Estimates, from a fitted model

Columns: ML-estimated volume per atom [Å³]; ML-estimated thermal conductivity [W/(m K)]; ML-estimated Debye characteristic temperature [K]
Y4Ag6S3N8O8 [P-1]: 14.68, 1.74, 276
FPdSi: 14.45, 17.6, 314
HoSnRh3: 16.97, 13.6, 299
BaBiAlS4: 26.6, 0.68, 219
Mn2AlGe2: 15.03, 8.6, 403
Rb2Cu0.61Ni0.39Mo2O8: 16.91, 1.55, 272
Co2Ge6Bi2O9: 14.89, 2.16, 310
SrNdCuFeO5: 12.46, 4.09, 412